These calculated values have been blurred a little, so none is exact.

The binding energy of the complex (positive = bound) for neutral defects obtained with approximate hybrid DFT (HSE06) for Ga on As's site next to O on As's site in zinc-blende GaAs (F-43m) is 1.38 eV.
With exchange and correlation described by approximate PBE0, the binding energy of the complex (positive = bound) for C_O^{••••} + Si_Al^{•} ⇌ (C_O-Si_Al)^{•••••} for the C-Si pair (C_O–Si_Al) in α-alumina (remark: C_O–Si_Al(+5) has rearranged away from the named sites; C_O–Si_Al(+5) may not be converged; the host may rearrange around C_O–Si_Al(+5); C_O(+4) may not be converged) is -0.84 eV.
The p-type SBH that approximate r2SCAN with HSE06 band edges assigns to a film of crystalline Pd on amorphous Al2O3, interfacial oxygen 4.5 nm⁻² (remark: a learned potential made the glass; doubtful) is about 2.3 eV.
We consider the N-H pair (N_O–H_i) in rhombohedral lanthanum aluminate (remark: the host may rearrange around N_O–H_i(+2)), for which the approximate DFT (r2SCAN) metastable (+3/+2) level relative to the valence band maximum is -0.06 eV.
In approximate DFT (r2SCAN), the (0/-1) level relative to the valence band maximum associated with an oxygen divacancy (v_O–v_O) in bromellite (beryllium oxide) is 7.0 eV.
What does approximate DFT (r2SCAN) give for the grain-boundary segregation free energy ΔG_seg of Ru alloyed with H (T = 850 K)? -0.26 eV.
Applied to the Mg-on-Ga or Mg-on-In substitutional defect at the interface of In0.25Ga0.75As on (001) GaAs (0.78·10¹⁴ at./cm²), approximate DFT (r2SCAN) gives the segregation energy E_seg from the In0.25Ga0.75As interior as about 0.08 eV.
Question: For the C-H pair (C_Al–H_i) in α-alumina (remark: C_Al–H_i(+2) may not be converged), what is the metastable (+2/+1) level relative to the valence band maximum in approximate DFT (r2SCAN)? Answer: 3.45 eV.
We consider Ga(010) deposited on TiN(001), for which the approximate r2SCAN+rVV10 work of separation W_sep is about 1.43 J/m².
The approximate hybrid DFT (HSE06) data give the change in ΔEv and ΔEc (GaAs − Ge) for substitutional Pb on the Ge site at the GaAs/Ge(110) interface (1.46·10¹⁴ at./cm²) as about 0.06 eV.
Our approximate r2SCAN with HSE06 band edges estimate of the p-type SBH for the Ga2AsSb(110)/Mo2C interface (remark: this method failed a lab check: a barrier's change between two contacts on one III–V crystal; this method failed a lab check: a barrier's change between two nitrides or other such compounds on Si or Ge) is about 0.5 eV.
The interfacial segregation energy (Si bulk reference) obtained with approximate hybrid DFT (HSE06) for interstitial Na at the Ge/Si(001) interface (1.69·10¹⁴ at./cm²) is -0.26 eV.
For reference, the approximate DFT (r2SCAN) upper-bound estimate of the three-dimensional migration energy barrier for interstitial Ni diffusion in orthorhombic yttrium fluoride (net charge 0) is 1.6 eV.
At the approximate r2SCAN+rVV10 level, the work of separation W_sep for tetragonal CuAlS2(110) on a rhombohedral CaCO3(21-34) substrate is about 0.94 J/m².
Checked the approximate hybrid DFT (HSE06) binding energy of the complex (positive = bound) for Si_Ga^{•} + v_In′′ + e⁻ ⇌ (Si_Ga-v_In)′′ for the Si-vacancy pair (Si_Ga–v_In) in CuAu-type In0.5Ga0.5As (ordered arrangement of the alloy atoms) (remark: Si_Ga–v_In(-2) can rearrange into a lower defect; Si_Ga–v_In can rearrange into a lower defect; v_In can rearrange into a lower defect) and got 0.97 eV.
The approximate hybrid DFT (HSE06) data give the binding energy of the complex (positive = bound) for Sr_Hf^{•} + Ti_Hf^{×} ⇌ (Sr_Hf-Ti_Hf)^{•} for Sr on Hf's site next to Ti on Hf's site in HfO2 (Pca21) (remark: the host may rearrange around Sr_Hf–Ti_Hf(+1); the host may rearrange around Sr_Hf(+1)) as 0.7 eV.
Approximate hybrid DFT (HSE06) binding energy of the complex (positive = bound) for C_As′ + Mg_Ga′ ⇌ (C_As-Mg_Ga)′′ for C on As's site next to Mg on Ga's site in zinc-blende GaAs (F-43m): -0.24 eV.
We consider monolayer PtSSe stacked on monolayer MoSTe, for which the approximate r2SCAN+rVV10 with HSE06 band edges CBO (top layer − the bottom layer) is about -0.05 eV.
